Estimated by a model fitted to DFT

Compound  Theory  Work of separation [J/m²]
MgO(100) (Fm-3m) with a PbCl2(100) (Pnma) overlayer  surrogate r2SCAN+rVV10  0.3